Learned estimates of DFT results for possibly hypothetical materials (not calculations):

We ran ML-r2SCAN+rVV10 on Ti0.72La0.18Ta0.1O1.96 glass (remark: a learned potential made the glass) and found that its formation energy is -3.41 eV/atom. We ran ML-r2SCAN+rVV10 on the (0001) surface of Pt2In3 in P-3m1 and found that its surface energy is 1.14 J/m². We ran ML-HSE06+SOC on the SiGe (Ge content 68.75%)/AlGaAs (Al content 25%) heterojunction, (110) orientation, at the in-plane lattice constant of Ge (remark: this method failed a lab check) and found that its hole barrier from the first layer into the second is 0.53 eV. When MnGe2F6 in C2/c, monoclinic is calculated with ML-r2SCAN+U, the hole mass is 5.1 m_e. We ran ML-r²SCAN on Mo2ScAgN in P4/mmm, tetragonal and found that its estimated band gap is 0.00 eV. We ran ML-r2SCAN+rVV10 on cubic CoCr2O4 (110) with a tetragonal ZnSnP2 (101) overlayer (remark: this method failed a lab check) and found that its work of separation is 1.30 J/m². When In0.93Zr0.04Sn0.03O1.54 glass is calculated with ML-r²SCAN (remark: a learned potential made the glass), the static dielectric constant is 16.5. We ran ML-r2SCAN+U on CaTi5O11 in Pm and found that its mean electron effective mass is 4.0 electron masses. We ran ML-r2SCAN with hybrid band edges on the amorphous Al0.9Ho0.1O1.5/4H-SiC interface (remark: a learned potential made the glass; this method failed a lab check; 4f levels left out) and found that its electron barrier is 0.95 eV. When YPb2 in P6/mmm, hexagonal is calculated with ML-r²SCAN, the plasma frequency is 5.93 eV. We ran ML-r²SCAN on Ti3Si on top of amorphous SiO2 (remark: a learned potential made the glass) and found that its unrelaxed work of separation is 2.31 J/m². When the (101) surface of Sc16Ti8W3N30 in P4mm, tetragonal is calculated with ML-RPBE, the adsorption energy of CO by RPBE is -1.26 eV. We ran an ML model of the study of adsorption in HSE06 (starting from r2SCAN's structures) on the (01-12) surface of zinc(II) nitrate (Zn(NO3)2) in R3, rhombohedral and found that its adsorption energy of O by HSE06 is 3.97 eV. We ran ML-r²SCAN on the (021) surface of Ba2Pt3IrSi4 in Ibam, orthorhombic and found that its surface energy is 0.88 J/m². When HfCr2Zn in P4/mmm, tetragonal is calculated with ML-r²SCAN, the plasma frequency is 3.17 eV. We ran ML-HSE06+SOC on the InP/Al0.625Ga0.375As0.25Sb0.75 heterojunction, (001) orientation, at the in-plane lattice constant of GaP0.5Sb0.5 (remark: this method failed a lab check) and found that its hole barrier from the first layer into the second is -0.91 eV. We ran ML-r2SCAN+rVV10 on ZnSi in R-3m, rhombohedral and found that its estimated band gap is 0.00 eV. When InAlIrO6 in P-31c is calculated with ML-r2SCAN and HSE06, the electronic permittivity is 6.75. We ran an ML model of a learned potential on silicon lanthanum aluminum oxynitride glass (La/(Si+La+Al) = 0.12, Al/(Si+La+Al) = 0.07, N/(N+O) = 0.19) and found that its density is 2.99 g/cm³. When the KNbO3/LaAl0.25Sc0.75O3 heterojunction, (001) orientation, at the in-plane lattice constant of LaGa0.25Sc0.75O3 is calculated with an ML model of a dielectric-dependent hybrid+SOC (remark: this method failed a lab check), the electron barrier from the first layer into the second is 3.30 eV. When NbCu2CdO6 in P-1, triclinic is calculated with ML-r²SCAN, the mean electron effective mass is 3.0 electron masses. When the (021) surface of BaXe7I8F56 in C2/m, monoclinic is calculated with ML-r2SCAN+rVV10, the surface energy is 0.17 J/m². When Cr (110) on delafossite-type PtCoO2 (11−20) is calculated with ML-r2SCAN+rVV10 (remark: this method failed a lab check), the work of separation is 3.82 J/m². We ran ML-r2SCAN+rVV10 on RuAl(110) on GeO2(110) (rutile structure) (remark: this method failed a lab check) and found that its work of separation is 1.60 J/m². We ran ML-r²SCAN on the (112) surface of Sc8P7O28(NO4) in I-42m, tetragonal and found that its surface energy is 0.82 J/m². When hexagonal AgCoO2 (10-10) grown on rhombohedral CaSnF6 (01-12) is calculated with ML-r2SCAN+rVV10 with HSE06 band edges, the valence offset (film less substrate) is 4.74 eV. When Si0.71Ti0.29O2 glass is calculated with ML-r2SCAN with HSE06's shift (remark: a learned potential made the glass; this method failed a lab check), the estimated Tauc gap is 4.85 eV. We ran ML-r2SCAN+rVV10 with HSE06 band edges on cubic PbS (100) grown on cubic Mg3NF3 (100) and found that its valence offset (film less substrate) is 2.13 eV. We ran ML-r2SCAN+U on CaCrP2S7 in P-1 and found that its hole mass is 9.0 m_e. When a neutral oxygen vacancy in Cu2HfO4 in P21, monoclinic (under oxygen-rich conditions) is calculated with ML-r²SCAN, the formation energy is 2.74 eV. We ran ML-r²SCAN on MgCu4Cd in F-43m, cubic and found that its formation energy is -0.07 eV per atom. We ran ML-HSE on the (10-14) surface of BaIn2Sb2O7 in R32 (from the bulk band edges) and found that its ionization potential is 6.23 eV.